## Ni4GeO6 (C2/m), (101) surface
an ML model of the study of adsorption in HSE06 (starting from r²SCAN's structures) results
OH adsorption energy (HSE06): 1.28 eV

## Pd(100)–monolayer BiOBr interface
ML-r²SCAN+rVV10 results
unrelaxed interfacial cleavage energy: 0.80 J m-2

## Sc3RuC4 on top of Ge(001)
ML-r²SCAN with HSE06 band edges results
remark: this method failed a lab check
ΦBn: 0.34 eV

## melt-quenched amorphous Se34Te31Sb26Si9
ML-r²SCAN+D3 results
remark: a learned potential made the glass
formation energy per atom: -0.13 eV per atom

## K6MgCl8 (Fm-3m)
ML-r²SCAN+rVV10 results
valence-band hole effective mass: 9.7 m_e

## Rb2CeTe3O12 (R-3m)
ML-r²SCAN results
E_form: -1.74 eV per atom

## RbNaV4Cr2O14 (Pc)
ML-r²SCAN+U and HSE06 results
static dielectric constant ε0: 9.9

## ThInSiPC4 (Cm)
ML-r²SCAN results
electronic dielectric permittivity εel (r2SCAN meta-GGA): 10.1

## melt-quenched amorphous ZrO2-La2O3-HfO2 (31.2 mol% HfO2 and 15.6 mol% La2O3, balance ZrO2)
ML-r²SCAN results
remark: a learned potential made the glass
low-frequency dielectric constant: 23.1

## teschemacherite (NH4HCO3)
ML-r²SCAN+rVV10 results
predicted E_gap: 5.69 eV

## AgCO (R3m)
ML-r²SCAN+rVV10 results
me*: 0.57 m_e

## Sr3La2Sc3O14 (C2/m)
ML-r²SCAN results
incompressibility: 125 GPa

## ordered InAs0.5P0.5 (R3m), substitutional tin on the indium site (Sn_In)
ML-r²SCAN+rVV10 with HSE06 band edges results
remark: further charges may be stable
(0/+) charge transition level above the VBM: 0.83 eV

## Ba2CeCu2S5 (C2/m), Cu vacancy
ML-r²SCAN with HSE06 band edges results
remark: further charges may be stable
(-/0) charge transition level above the VBM: 0.18 eV

## AlSb/In0.0625Al0.4375Ga0.5As0.5Sb0.5 on InP(110)
ML-HSE06 + spin-orbit coupling results
remark: this method failed a lab check
band offset CBM(In0.0625Al0.4375Ga0.5As0.5Sb0.5) − CBM(AlSb): 0.13 eV

## SrTl4Zn2GeH6I6 (Fm-3m)
ML-r²SCAN+rVV10 results
predicted E_gap: 2.12 eV

## HgIn4P4S (R3m)
ML-r²SCAN+rVV10 results
valence-band hole effective mass: 0.59 m_e

## Rb3Tb2BiSe3S3 (P2)
ML-rev-vdW-DF2 results
E_form: -1.53 eV per atom

## S2H2CaO4 (P43212)
ML-r²SCAN and r²SCAN+rVV10 results
optical dielectric constant: 2.80

## Rb9Tl3V4Te6Se2S8 (Fmm2)
ML-r²SCAN and r²SCAN+rVV10 results
static dielectric constant ε0: 10.0

## melt-quenched amorphous TiO1.24N0.51
ML-r²SCAN+rVV10 results
remark: a learned potential made the glass
formation energy per atom: -2.67 eV per atom

## melt-quenched amorphous As42Se39Ga19
ML-r²SCAN+D3 results
remark: a learned potential made the glass
formation energy per atom: -0.21 eV per atom

## tetragonal Nb5Si3(101) on top of hexagonal GaN(11-20)
ML-r²SCAN+rVV10 results
remark: this method failed a lab check
ideal work of separation: 2.73 J m-2

## melt-quenched amorphous Nb57Se29Ge14
ML-r²SCAN with HSE06's shift results
remark: a learned potential made the glass; this method failed a lab check
predicted Tauc gap: 2.48 eV

## Na3Au2Bi3 (Cmcm), (010) facet
ML-r²SCAN results
vacuum work function: 3.36 eV

## Mg3Zr2Co2Cu12Ge4 (I4/mmm)
ML-r²SCAN results
predicted E_gap: 0.00 eV

## Y3Zr4Zn6In (P4/mmm), (113) facet
ML-r²SCAN results
vacuum work function: 3.72 eV

## BaGe on InGaP2(001)
ML-r²SCAN with HSE06 band edges results
remark: this method failed a lab check
ΦBn: 0.67 eV

## cesium hexabromopalladate(IV) (Cs2PdBr6) (Fm-3m), (111) facet
ML-r²SCAN+rVV10 results
IP: 6.36 eV

## Sr2Mn3In7W (P21212)
ML-r²SCAN results
incompressibility: 56 GPa

## amorphous Ta54Si38Sc8 oxide
ML-HSE results
remark: a learned potential made the glass
predicted electronic band gap taking tail states into account: 4.94 eV

## Pm-3m HoMg(110) on Im-3m W(110), fit 2
ML-r²SCAN+rVV10 results
remark: this method failed a lab check
ideal work of separation: 3.41 J m-2